Estimated by a model fitted to DFT

- TmOI(001) covered by Ta(100): surrogate r²SCAN+rVV10 (remark: this method failed a lab check: work of separation) work of interfacial separation 0.8 J m⁻²
- TiAl$_{3}$(001) covered by α-W(110): surrogate r²SCAN+rVV10 work of interfacial separation 5.3 J m⁻²
- NdSe(100) covered by ZrC(100): surrogate r²SCAN+rVV10 work of interfacial separation 1.3 J m⁻²
- tetragonal ZrO$_{2}$(100) covered by YAg(111): surrogate r²SCAN+rVV10 (remark: this method failed a lab check: work of separation) work of interfacial separation 1.8 J m⁻²
- K$_{3}$Sb(10-10) covered by Rb$_{2}$TeCl$_{6}$(111): surrogate r²SCAN+rVV10 work of interfacial separation 0.3 J m⁻²
- V$_{3}$Si(100) covered by CuAu$_{3}$(100): surrogate r²SCAN+rVV10 work of interfacial separation 3.8 J m⁻²
- Ti$_{3}$Al(0001) covered by NiAs(10-10): surrogate r²SCAN+rVV10 work of interfacial separation 3.3 J m⁻²
- Fm-3m AcH2(111) on I4/mcm Hf2Ge(112): surrogate r²SCAN+rVV10 work of interfacial separation 1.9 J m⁻²
- CaH$_{2}$(100) covered by Ir(111): surrogate r²SCAN+rVV10 (remark: this method failed a lab check: work of separation) work of interfacial separation 2.6 J m⁻²
- TlInS$_{2}$(0001) covered by Ni$_{3}$Sn$_{4}$(100): surrogate r²SCAN+rVV10 (remark: this method failed a lab check: work of separation) work of interfacial separation 0.9 J m⁻²
- P63/mmc Ti(0001) on Pm-3m ScAl3(100): surrogate r²SCAN+rVV10 work of interfacial separation 3.9 J m⁻²
- BaSe(100) covered by ScGe$_{2}$(010): surrogate r²SCAN+rVV10 (remark: this method failed a lab check: work of separation) work of interfacial separation 0.6 J m⁻²